ML-r2SCAN+rVV10 gives amorphous YO1.39N0.07 (remark: a learned potential made the glass) a formation energy of -3.67 eV/atom.
ML-r²SCAN gives a ZnCu4Ni(21-30) slab (P-6) a work function of 4.55 eV.